Properties predicted by machine learning for real and hypothetical materials (not first-principles results)

According to ML-r2SCAN+rVV10 with HSE06 band edges, a NbO(110)/hexagonal CdS(10-10) stack (remark: this method failed a lab check) has an electron barrier of -0.02 eV.
At the ML-r2SCAN with hybrid band edges level, a La0.9Sc0.1O1.5/4H-SiC stack (remark: a learned potential made the glass; this method failed a lab check) shows an electron barrier of 0.14 eV.
According to ML-r2SCAN+rVV10 with HSE06 band edges, orthorhombic CaSnO3(100) grown on ZrOS(110), fit 2 has a valence offset (film less substrate) of -1.98 eV.
According to an ML model of the study of adsorption in HSE06 (starting from r2SCAN+rVV10's structures), the ZrSiSnGeSe6(11-22) surface (P-31m, no. 162) has an adsorption energy of CO by HSE06 of -0.40 eV.
According to ML-r2SCAN+rVV10 with HSE06 band edges, a Zr2InN(0001)/Cu3AsS4(010) stack (remark: this method failed a lab check) has an electron barrier of 0.41 eV.
According to ML-r2SCAN with HSE06 band edges, the β-Ga2O3(001)/Re interface (remark: this method failed a lab check) has an electron barrier of 0.59 eV.
According to ML-r2SCAN+rVV10, the Li2IBr(01-11) surface (P3m1, no. 156) has a surface energy of 0.26 J/m².
According to ML-r2SCAN, TiNiCu3 (R-3m) has a shear modulus of 63 GPa.
According to ML-r2SCAN+rVV10, a film of ZrRu(100) on GdNbO4(110) (remark: this method failed a lab check) has a work of separation of 1.76 J/m².
According to ML-r2SCAN with HSE06 band edges, a scandium substitutional on nickel in Ra2Mg12Ni3S17 (P-4m2, no. 115) (remark: further charges may be stable) has a transition level above valence band (+1/0) of 1.88 eV.
At the ML-r2SCAN level, Ag2TaV2Se6 (C2/m) shows a shear modulus of 18.4 GPa.
At the ML-r2SCAN with HSE06 band edges level, an oxygen vacancy in SiO2 (P3121, no. 152) (at the defect's most favorable μ limit) (remark: further charges may be stable) shows a formation energy with Fermi level in mid gap of 1.17 eV.
According to ML-r2SCAN, BaPdPtLi (C2/m, no. 12) has a shear modulus of 21.2 GPa.
According to ML-r2SCAN, Ni2Rh3Ga3 (Pm) has a plasma frequency of 3.43 eV.
At the ML-r2SCAN with HSE06 band edges level, Ti vacancy in Na2Li2TiSiN4 (P2/c) (in the growth that favours it most) (remark: further charges may be stable) shows a formation energy with Fermi level in mid gap of 4.85 eV.
According to ML-r2SCAN with HSE06's shift, Se0.4Sb0.23Ge0.19S0.18 glass (remark: a learned potential made the glass; this method failed a lab check) has a predicted Tauc gap of 1.41 eV.
At the ML-r2SCAN level, Au2GaAl3 (P-4m2) shows a resistivity at 300 K of 7.2 μΩ cm.
According to ML-r2SCAN, WSiC2 (P63/mmc, no. 194) has a plasma frequency of 2.22 eV.
According to ML-r2SCAN and r2SCAN+rVV10, Ba4Sr3Sn3Se10 (Pnma, no. 62) has an electronic permittivity of 6.57.
At the ML-r2SCAN+rVV10 level, amorphous Hf81Ti16Si3 oxide (remark: a learned potential made the glass) shows a density of 8.48 g/cm³.
At the ML-r2SCAN+rVV10 level, InGa4Co3N8 (Cmcm) (temperature: 300) shows a mean lattice thermal conductivity with one isotope of each element at 300 K by the Boltzmann equation in r2SCAN of 42 W/(m K).
According to ML-r2SCAN+rVV10, a film of KHoS2(0001) on Ca2GeO4(101) (remark: this method failed a lab check) has a work of separation of 1.02 J/m².
According to ML-r2SCAN+U, Ni19FeO20 (C2/c) has a hole mass of 12.9 m_e.
At the ML-HSE06 level, ScMn(PO4)2 (C2/m, no. 12) shows an electronic permittivity of 3.37.